These calculated values have been blurred a little, so none is exact

β-silicon nitride, magnesium–titanium defect pair (Mg<sub>Si</sub>–Ti<sub>Si</sub>) by approximate HSE06 -> E(0/−) - E<sub>VBM</sub> 1.12 eV
wurtzite gallium nitride in No. 186, lithium–vacancy defect pair (Li<sub>Ga</sub>–V<sub>N</sub>) by approximate HSE06 -> pair binding energy (> 0 is attractive) for neutral pair from neutral constituents 4.61 eV
beryllium oxide (BeO) in No. 186, S<sub>i</sub> migration, wurtzite, q = -2 by approximate r2SCAN -> migration barrier for 3D percolation 3.71 eV
monoclinic zirconia in No. 14, oxygen–zirconium divacancy (V<sub>O</sub>–V<sub>Zr</sub>) by approximate HSE06 (remark: the host may rearrange around v_O–v_Zr(0)) -> E(0/2−) - E<sub>VBM</sub> 2.04 eV